Calculated results with some random noise added

We ran approximate HSE06 hybrid DFT on C migration by the interstitial mechanism in HfO2 (space group Pca21) (polar orthorhombic, charge +4) and found that its migration barrier height along [0 0 1] is 0.46 eV.